Surrogate-model predictions

Crystal & Method & Remark & Work of separation [J m⁻²] \\
\hline
P63/mmc Ta2AlC(0001) on F-43m BN(111)A & estimated r2SCAN+rVV10 & this method failed a lab check: work of separation & 4.54 \\
In (101) on wurtzite-structured GaN (10−10) & estimated r2SCAN+rVV10 & this method failed its lab check & 1.28 \\
Fm-3m ZrO2(110) on I4/mmm KrF2(112) & estimated r2SCAN+rVV10 & - & 0.84 \\
PtAl (111)/Y2BiO2 (101) & estimated r2SCAN+rVV10 & - & 1.96 \\
Nb2AlC (0001)/RbLaO2 (0001) & estimated r2SCAN+rVV10 & this method failed a lab check: work of separation & 0.35 \\
Nb(110) on Ta-ended Ta2N(0001) (ε-Fe2N structure) & estimated r2SCAN+rVV10 & this method has passed no lab check, and failed one on pairs that react & 5.5 \\
TaSi2 (0001)/ErAs (100) & estimated r2SCAN+rVV10 & - & 2.06 \\
LaCu2 (10-11)/Cr5B3 (001) & estimated r2SCAN+rVV10 & - & 3.16 \\
hexagonal GaN (10-10)/InF3 (10-14) & estimated r2SCAN+rVV10 & - & 2.19 \\
Pm-3m NbIr3(100) on R-3m TlSbTe2(0001) & estimated r2SCAN+rVV10 & this method failed a lab check: work of separation & 1.64 \\
Im-3m W(110) on R-3c Ba3W2O9(01-12) & estimated r2SCAN+rVV10 & this method failed a lab check: work of separation & 0.94 \\
Ag2GeO3 (001)/KMgH3 (110) & estimated r2SCAN+rVV10 & - & 1.76 \\
Ho (10-10)/tetragonal PbTiO3 (100) & estimated r2SCAN+rVV10 & this method failed a lab check: work of separation & 2.83 \\
SmRh (111)/NaMgAs (101) & estimated r2SCAN+rVV10 & this method failed a lab check: work of separation & 1.46 \\
Ir (001) on rock salt-structured TiC (001) & estimated r2SCAN+rVV10 & this method has passed no lab check, and failed one on pairs that react & 3.97 \\
PtTe2 (0001)/LaMg3 (111) & estimated r2SCAN+rVV10 & - & 1.53 \\
F-43m AlAs(100) on Pmc21 InGaN2(010) [wurtzite (10-10)] & estimated r2SCAN+rVV10 & - & 2.34 \\
ZnGa2O4 (100)/MgS (100) & estimated r2SCAN+rVV10 & - & 1.18 \\
Ni3Ge (111)/PdCu3 (111) & estimated r2SCAN+rVV10 & - & 3.93 \\
PtSi (101)/Ge (111) & estimated r2SCAN+rVV10 & this method failed a lab check: work of separation & 2.1 \\
Nb3Si2 (100)/ScPt3 (111) & estimated r2SCAN+rVV10 & - & 4.02 \\
SmRh (111)/BaMg2Bi2 (0001) & estimated r2SCAN+rVV10 & this method failed a lab check: work of separation & 2.04 \\
Nb (110)/Cu3Sn (001) & estimated r2SCAN+rVV10 & - & 3.1 \\
ZrTe (10-11)/SrMg2N2 (10-11) & estimated r2SCAN+rVV10 & this method failed a lab check: work of separation & 1.3 \\
LuS (100)/Sr2ZnN2 (110) & estimated r2SCAN+rVV10 & this method failed a lab check: work of separation & 1.46 \\
I41/amd ZrSiO4(110) on P42/mnm MnF2(101) & estimated r2SCAN+rVV10 & - & 1.28 \\
ZrTe2 (0001)/RbDyO2 (0001) & estimated r2SCAN+rVV10 & this method failed a lab check: work of separation & 0.36 \\
Im-3m Ta(110) on Pnma Pd3B(001) & estimated r2SCAN+rVV10 & - & 4.28 \\
V (100)/Ag2F (01-11) & estimated r2SCAN+rVV10 & - & 3.12 \\
YPd3 (111)/SrCO3 (001) & estimated r2SCAN+rVV10 & this method failed a lab check: work of separation & 1.17 \\
RhSi (100)/NbP (001) & estimated r2SCAN+rVV10 & - & 4.41 \\
LaSn3 (100)/PrPt2 (100) & estimated r2SCAN+rVV10 & - & 2.57 \\